Task: estimate the ML-r²SCAN+rVV10 and r²SCAN result for K4CuBr6 (space group R-3c).
Answer: max. polar LO freq. 196 cm⁻¹

Task: estimate the ML-DFT (r2SCAN) result for Mg2ScTaO6 (space group P21/c).
Answer: max. polar LO freq. 799 cm⁻¹

Q: What does ML-DFT (r2SCAN) give for DyKO₈S₂ (space group P1̄, triclinic)?
A: The max. polar LO freq. is 1282 cm⁻¹.

Q: What does ML-r²SCAN and r²SCAN+rVV10 give for Ba₂CdSr₃Te₆ (space group C2/m, monoclinic)?
A: The max. polar LO freq. is 159 cm⁻¹.

Q: What does ML-r²SCAN+rVV10 and r²SCAN give for Ba₂Se₄Si (space group Pnma, orthorhombic)?
A: The max. polar LO freq. is 457 cm⁻¹.

Task: estimate the ML-DFT (r2SCAN) result for O₄PoRb₄ (space group P1̄, triclinic).
Answer: max. polar LO freq. 610 cm⁻¹

Q: What does ML-DFT (r2SCAN) give for As₄F₉KO₃ (space group Ima2, orthorhombic)?
A: The max. polar LO freq. is 869 cm⁻¹.

Task: estimate the ML-r²SCAN and r²SCAN+rVV10 result for NaAgCdSe2 (space group P2/m).
Answer: max. polar LO freq. 222 cm⁻¹

Task: estimate the ML-DFT (r2SCAN) result for B₆O₁₈Sr₇Zr (space group R3̄, rhombohedral).
Answer: max. polar LO freq. 1353 cm⁻¹

Q: What does ML-DFT (r2SCAN) give for As₄Mg (space group P2₁/c, monoclinic)?
A: The max. polar LO freq. is 294 cm⁻¹.

Task: estimate the ML-r²SCAN+rVV10 and r²SCAN result for ordered CdTe₀.₅Se₀.₅ (space group R3m, rhombohedral).
Answer: max. polar LO freq. 191 cm⁻¹

Q: What does ML-DFT (r2SCAN) give for ORuSe (space group P2₁3, cubic)?
A: The max. polar LO freq. is 549 cm⁻¹.

Q: What does ML-r²SCAN+U and HSE06 give for MgO₇P₃ (space group Pnma, orthorhombic)?
A: The max. polar LO freq. is 1321 cm⁻¹.

Q: What does ML-r²SCAN+U and HSE06 give for Sr2HfMoO6 (space group I4/mmm)?
A: The max. polar LO freq. is 803 cm⁻¹.

Task: estimate the ML-DFT (r2SCAN) result for CuNa₂Sb (space group F4̄3m, cubic).
Answer: max. polar LO freq. 206 cm⁻¹

Q: What does ML-r²SCAN+rVV10 and r²SCAN give for SrTe₃Zn₂ (space group P3̄m1, trigonal)?
A: The max. polar LO freq. is 206 cm⁻¹.